Estimated by a model fitted to DFT

| Formula | Functional | Remark | Result |
|---|---|---|---|
| lead (100) (Fm-3m)/indium vanadate (011) (Cmcm) junction | ML-predicted r2SCAN+rVV10 | this method failed a lab check: work of separation | ideal work of separation (W<sub>sep</sub>) 0.6 J m-2 |
| gallium oxide (100) (C2/m)/Ba<sub>3</sub>P<sub>4</sub> (110) (Fdd2) junction | ML-predicted r2SCAN+rVV10 | - | ideal work of separation (W<sub>sep</sub>) 0.8 J m-2 |
| HgIn (01-12) (R-3m)/SrCu<sub>2</sub>O<sub>2</sub> (100) (I4<sub>1</sub>/amd) junction | ML-predicted r2SCAN+rVV10 | this method failed a lab check: work of separation | ideal work of separation (W<sub>sep</sub>) 1 J m-2 |
| pentatitanium trisilicide (10−10) (Mn5Si3 structure) covered by gold (001) | ML-predicted r2SCAN+rVV10 | this method has passed no lab check, and failed one on pairs that react | separation work 3.2 J m-2 |